Neural-network predictions for real and hypothetical materials

When TlCu2Br2At in Cmcm is calculated with ML-DFT-HSE06, the predicted least direct gap with spin-orbit coupling is 2.34 eV.

We ran ML-r²SCAN+rVV10 on LuSeCl in Pmmn and found that its predicted least direct gap with spin-orbit coupling is 2.54 eV.

We ran ML-DFT-HSE06 on Tl2SeBr4Cl2 in I4/mmm and found that its predicted least direct gap with spin-orbit coupling is 2.64 eV.

We ran ML-r²SCAN+rVV10 on Tl3Ce2BiS6 in C2/m and found that its predicted least direct gap with spin-orbit coupling is 0.34 eV.

We ran ML-DFT-HSE06 on Ca2PbV2O8 in R3m and found that its predicted least direct gap with spin-orbit coupling is 4.52 eV.

When Tl2Ti(NdSe3)2 in R-3m is calculated with ML-DFT-HSE06 (remark: 4f levels left out), the predicted least direct gap with spin-orbit coupling is 0.98 eV.

We ran ML-DFT-r2SCAN on K3LiMg2Sn2 in Pm and found that its predicted least direct gap with spin-orbit coupling is 0.48 eV.

We ran ML-DFT-HSE06 on CsCaBeSbCl8 in P4mm and found that its predicted least direct gap with spin-orbit coupling is 4.06 eV.